Machine-learning estimates, not calculations

Crystal; Functional; Remark; Work of separation [J/m²]
cubic MgAg(100)/tetragonal Ba2HfS4(001) junction; ML-estimated r2SCAN+rVV10; this method failed a lab check: work of separation; 0.8
P6/mmm ThNi2(10-10) on Fm-3m Ca(110); ML-estimated r2SCAN+rVV10; -; 3.06